Crystal & Theory & Areal energy density of the interface [J m-2] \\
\hline
InAlAs$_2$(110) covered by WNi$_4$ & ML-r2SCAN meta-GGA & 0.85 \\
boron arsenide (001) covered by ruthenium & ML-r2SCAN meta-GGA & 1.43 \\